At the ML-r2SCAN level, the (110) surface of MgB (space group Fmmm) shows an adsorption energy of OH by r2SCAN of -2.07 eV.